Cu, dilute solid solution of tin; ML-DFT-r2SCAN; enthalpy of solution from the pure element: 0.53 eV